Surrogate-model predictions

compound, space group, case, functional, remark, result
monoclinic HfO2, -, Re atom occupying a Hf site next to a Cr atom at an interstitial site, ML-predicted HSE06, shallow levels aren't counted, (-2/-3) level measured from the valence band maximum 5.34 eV
3C-SiC, F-43m, substitutional Ge on the C sublattice paired with an O atom occupying a C site, estimated HSE06, shallow levels aren't counted, transition level above valence band (+1/0) 1.82 eV